Machine-learning estimates (not simulated directly)

Compound & Symmetry & Case & Theory & Remark & Result \\
\hline
ZnTe/Hg0.25Cd0.75Te on MgTe(110) & - & - & ML-HSE06 with spin–orbit coupling & this method failed a lab check & electron barrier from the first layer into the second -0.5 eV \\
BaMgSi4O10 & P4/ncc & - & ML-DFT-r2SCAN & - & formation energy -3.1 eV/atom \\
SrZnSn3 & I4mm & - & ML-DFT-r2SCAN & - & plasma energy in r2SCAN 6.0 eV \\
NdZn(111) deposited on Ni(111) & - & - & ML-r2SCAN+rVV10 & this method failed a lab check & work of separation 3.2 J/m² \\
Ba8As3PBr4 & I-4 & - & ML-r2SCAN+rVV10 & - & electron effective mass 0.5 m_e \\
Al6GeTeS6 & P-1 & - & ML-DFT-HSE06 & - & electronic permittivity 5.4 \\
Ti30N31 & P3m1 & - & ML-DFT-r2SCAN & - & formation energy -1.9 eV/atom \\
C14H10Br2AgN4 & P21/c & - & ML-r2SCAN+rVV10 & - & formation energy 0.0 eV/atom \\
KAsO2 & P4/mmm & - & ML-DFT-r2SCAN & - & hole mass 1.3 m_e \\
C10H16Cl2N4O8 & P-1 & - & ML-DFT-r2SCAN & - & bulk modulus 16 GPa \\
Cu(OH)Br & P-1 & - & ML-r2SCAN+rVV10 & - & electron effective mass 6 m_e \\
HfNiCu4 & F-43m & neutral Cu vacancy defect, μ_Cu at the Cu-rich limit & ML-DFT-r2SCAN & - & formation energy 1.2 eV \\
Cs2MgSn2S6 & C2/m & - & ML-r2SCAN+rVV10 & - & formation energy -1.1 eV/atom \\
Sr2HfTiN4 & P4mm & - & ML-DFT-r2SCAN & - & bulk modulus 125 GPa \\
LaScAlN3 & P63/mmc & - & ML-DFT-r2SCAN & - & hole mass 0.8 m_e \\
Al2Ni9BO18 & Imm2 & - & ML-r2SCAN+U+rVV10 & - & formation energy -1.5 eV/atom \\
RbSnClF2 & P21 & - & ML-DFT-HSE06 & - & estimated band gap 4.6 eV \\
CaB4O6F2 & P-1 & - & ML-DFT-HSE06 & - & electronic permittivity 2.2 \\
KNaLa2W4O16 & C2/m & - & ML-DFT-HSE06 & - & estimated band gap 5.3 eV \\
Mo(100) on a Ge4As2Te7(0001) substrate & - & - & ML-r2SCAN+rVV10 with HSE06 band edges & this method failed a lab check & electron barrier 0.1 eV \\
Sc2OsFeSnSb & R3m & - & ML-r2SCAN+rVV10 & - & shear modulus 60 GPa \\
CaAlClO6 (0001) & P312 & - & ML-DFT-r2SCAN & - & surface energy 1.0 J/m2 \\
YAg2Al2 & P4/nmm & - & ML-DFT-r2SCAN & - & formation energy -0.3 eV/atom \\
orthorhombic KH2AsO4 & - & - & ML-DFT-r2SCAN & - & shear modulus 15 GPa \\
interface of BaHf0.75Ge0.25O3 with SrZr0.5Hf0.5O3, coherently strained to (001)-oriented SrZr0.5Hf0.5O3 & - & - & an ML model of a dielectric-dependent hybrid with spin–orbit coupling & this method failed a lab check & hole barrier from the first layer into the second 0.2 eV \\
Hf0.47Se0.27S0.26 glass & - & - & ML-r2SCAN+rVV10 & a learned potential made the glass & Young's modulus 89 GPa \\
Ca3ScNi8 & R3m & - & ML-DFT-r2SCAN & - & shear modulus 47 GPa \\
LiScMo2O8 & I-4 & - & ML-DFT-HSE06 & - & estimated band gap 4.2 eV \\
Sc3Si6N11 & P4bm & - & ML-r2SCAN+rVV10 & - & formation energy -1.5 eV/atom \\
Sr6CaHf(ScS3)6 & C2 & - & ML-DFT-r2SCAN & - & mean linear thermal expansion at 300 K 13 ppm/K \\
Pd5CuZn4 & P4/mmm & - & ML-DFT-r2SCAN & - & formation energy -0.5 eV/atom \\
Cmcm YGe3(001) on P-3m1 CaMg2Sb2(0001) & - & - & ML-r2SCAN+rVV10 & this method failed a lab check & work of separation 0.9 J/m² \\